Neural-network predictions for materials that may not exist.

When monoclinic LiPt<sub>2</sub>Ag<sub>2</sub> in P2<sub>1</sub>/m is calculated with ML-r2SCAN, the unscreened plasma frequency is 5.15 eV.

When tetragonal Li<sub>2</sub>YbGaSnSe<sub>5</sub> in P-4 is calculated with ML-r2SCAN+rVV10, the unscreened plasma frequency is 0.93 eV.

When Ca2ZnSi3 in Fmmm is calculated with ML-r2SCAN, the unscreened plasma frequency is 3.75 eV.

When orthorhombic SrPt<sub>2</sub>Cu in Pnma is calculated with ML-r2SCAN, the unscreened plasma frequency is 3.01 eV.

We ran ML-r2SCAN on orthorhombic SrNb<sub>3</sub>Bi<sub>2</sub>N<sub>3</sub> in Pmmn and found that its unscreened plasma frequency is 3.68 eV.

When Sr4Ca3Cu2Pd2Au6 in C2 is calculated with ML-r2SCAN, the unscreened plasma frequency is 3.33 eV.

We ran ML-r2SCAN on hexagonal La<sub>3</sub>InAl<sub>3</sub>Se<sub>2</sub> in P-62m and found that its unscreened plasma frequency is 2.70 eV.

When Zr2NbSr2 in C2/m is calculated with ML-r2SCAN, the unscreened plasma frequency is 2.30 eV.

We ran ML-r2SCAN on hexagonal Y<sub>2</sub>NiGe in P-6m2 and found that its unscreened plasma frequency is 2.70 eV.

We ran ML-r2SCAN+rVV10, from the Fermi surface on rhombohedral AsIrSe<sub>2</sub> in R-3m and found that its average plasma frequency ω<sub>p</sub> is 2.74 eV.

We ran ML-r2SCAN on monoclinic Mn<sub>2</sub>Pt<sub>3</sub>Ga in C2/m and found that its unscreened plasma frequency is 3.26 eV.

We ran ML-r2SCAN on tetragonal Mn<sub>4</sub>Cr<sub>3</sub>Fe<sub>6</sub>Si<sub>3</sub>Rh<sub>8</sub> in P4/nmm and found that its unscreened plasma frequency is 2.54 eV.

When tetragonal Sc<sub>5</sub>Ge<sub>3</sub> in I4/mcm is calculated with ML-r2SCAN, the unscreened plasma frequency is 1.82 eV.

When orthorhombic Sc<sub>4</sub>IrGa<sub>3</sub> in Pmm2 is calculated with ML-r2SCAN, the unscreened plasma frequency is 3.23 eV.

We ran ML-r2SCAN on trigonal Si<sub>2</sub>MnAl in P3<sub>1</sub>21 and found that its unscreened plasma frequency is 1.42 eV.

We ran ML-r2SCAN on rhombohedral Ca<sub>2</sub>Cd<sub>15</sub>In<sub>2</sub> in R-3m and found that its unscreened plasma frequency is 4.34 eV.

When cubic La<sub>4</sub>CoC<sub>3</sub> in Pm-3m is calculated with ML-r2SCAN, the intraband plasma energy at the r2SCAN level is 2.30 eV.

We ran ML-r2SCAN on VFe3TePb3 in P312 and found that its unscreened plasma frequency is 2.41 eV.

We ran ML-r2SCAN on tetragonal Ni<sub>2</sub>BeZn in P4/mmm and found that its unscreened plasma frequency is 5.81 eV.

We ran ML-r2SCAN on tetragonal Tc<sub>5</sub>Ta<sub>3</sub>N<sub>4</sub> in P4mm and found that its unscreened plasma frequency is 4.19 eV.

When hexagonal LaRh<sub>3</sub>Al<sub>2</sub> in P6/mmm is calculated with ML-r2SCAN, the unscreened plasma frequency is 5.19 eV.

When Sr2CuSb2 in C2/m is calculated with ML-r2SCAN+rVV10, the unscreened plasma frequency is 0.58 eV.

We ran ML-r2SCAN on orthorhombic Y<sub>6</sub>V<sub>5</sub>Co<sub>15</sub>Ru<sub>2</sub>Au<sub>15</sub> in Pmmm and found that its unscreened plasma frequency is 2.45 eV.

When ScZr2N3 in Immm is calculated with ML-r2SCAN, the intraband plasma energy at the r2SCAN level is 6.92 eV.

We ran ML-r2SCAN on cubic TaNbVRu in F-43m and found that its unscreened plasma frequency is 5.24 eV.

We ran ML-r2SCAN on tetragonal Hf<sub>5</sub>CN<sub>4</sub> in I4/mmm and found that its unscreened plasma frequency is 7.44 eV.

We ran ML-r2SCAN on YScTaIr2 in I-4m2 and found that its unscreened plasma frequency is 3.38 eV.

We ran ML-r2SCAN on tetragonal Nd<sub>2</sub>U<sub>3</sub>Ge<sub>3</sub>Pt<sub>9</sub> in I4mm and found that its unscreened plasma frequency is 1.94 eV.

When orthorhombic NLa<sub>3</sub> in Imm2 is calculated with ML-r2SCAN+rVV10, from the Fermi surface, the average plasma frequency ω<sub>p</sub> is 2.62 eV.

We ran ML-r2SCAN on cubic Co<sub>4</sub>BeSi<sub>8</sub> in Pm-3m and found that its unscreened plasma frequency is 4.79 eV.

When Zr2Ni in I4/mcm is calculated with ML-r2SCAN, the unscreened plasma frequency is 3.10 eV.

When orthorhombic Ta<sub>5</sub>Nb<sub>6</sub>W in Immm is calculated with ML-r2SCAN, from the Fermi surface, the average plasma frequency ω<sub>p</sub> is 7.33 eV.